Values estimated by a neural network for known or invented materials (not simulated directly):

Crystal  Functional  Remark  W$_{sep}$ [J/m²]
β-PbF$_{2}$(111)/rhombohedral ScBO$_{3}$(10$\bar{1}$4) stack  ML-r²SCAN+rVV10  this method failed a lab check  1.01
orthorhombic CrB(111)/zinc-blende BeTe(111)B stack, lattice match 2  ML-r²SCAN+rVV10  this method failed a lab check  1.42
orthorhombic Pd$_{3}$S(001)/trigonal SrMg$_{2}$N$_{2}$(0001) stack  ML-r²SCAN+rVV10  this method failed a lab check  1.77
WC-type MoP(10$\bar{1}$1)/trigonal HfS$_{2}$(0001) stack  ML-r²SCAN+rVV10  this method failed a lab check  1.11
P-4m2 InGaAs2(112) [zincblende (110)] on Pm-3m ZrRu(110)  ML-r²SCAN+rVV10  this method failed a lab check  2.65
tetragonal TaO$_{2}$(100)/tetragonal SnO$_{2}$(100) stack  ML-r²SCAN+rVV10  this method failed a lab check  3.12
Fm-3m Ir2P(111) on Pnma SrZnO2(001)  ML-r²SCAN+rVV10  this method failed a lab check  1.58
hexagonal ZrNi$_{3}$(0001)/cubic Yb(111) stack  ML-r²SCAN+rVV10  this method failed a lab check  2.96
hexagonal Y$_{5}$Ge$_{3}$(0001)/β-Lu$_{2}$Si$_{2}$O$_{7}$(010) stack  ML-r²SCAN+rVV10  this method failed a lab check  2.06
cubic Nb$_{3}$Sn(100)/fcc Cu(111) stack  ML-r²SCAN+rVV10  this method failed a lab check  3.22
C15 YRh$_{2}$(100)/tetragonal Ba$_{3}$SiO$_{5}$(001) stack  ML-r²SCAN+rVV10  this method failed a lab check  1.73
F-43m GaP(100) on Pnma SrGd2O4(101)  ML-r²SCAN+rVV10  this method failed a lab check  1.24
β-Lu$_{2}$Si$_{2}$O$_{7}$(110)/SnSe(100) [Pnma] stack  ML-r²SCAN+rVV10  this method failed a lab check  0.44
orthorhombic Bi$_{2}$TeO$_{5}$(100)/chalcopyrite CuAlTe$_{2}$(001) stack, lattice match 2  ML-r²SCAN+rVV10  this method failed a lab check  0.29
cubic NiAl(110)/cubic Lu$_{2}$O$_{3}$(110) stack  ML-r²SCAN+rVV10  this method failed a lab check  1.40
Fm-3m Xe(110) on P-3m1 CaMg2Bi2(0001)  ML-r²SCAN+rVV10  this method failed a lab check  0.13
tetragonal Nb$_{3}$Si(100)/fcc Ac(110) stack  ML-r²SCAN+rVV10  this method failed a lab check  2.40
orthorhombic Cu$_{3}$Sn(001)/monoclinic SrSiO$_{3}$(10$\bar{1}$) stack  ML-r²SCAN+rVV10  this method failed a lab check  0.56
orthorhombic BaPd(111)/rhombohedral GaBO$_{3}$(10$\bar{1}$4) stack  ML-r²SCAN+rVV10  this method failed a lab check  1.19
tetragonal CdAs$_{2}$(100)/rhombohedral Ba$_{2}$PCl(0001) stack, lattice match 2  ML-r²SCAN+rVV10  this method failed a lab check  0.49
Pm-3m Na3OCl(110) on P42/nmc HfO2(001)  ML-r²SCAN+rVV10  this method failed a lab check  0.47
orthorhombic MgSiN$_{2}$(010)/tetragonal BaHfN$_{2}$(001) stack  ML-r²SCAN+rVV10  this method failed a lab check  1.64
orthorhombic CaAg(001)/fcc Al(111) stack  ML-r²SCAN+rVV10  this method failed a lab check  1.70
CsCl-type YbIn(110)/monoclinic ZnWO$_{4}$(010) stack  ML-r²SCAN+rVV10  this method failed a lab check  1.52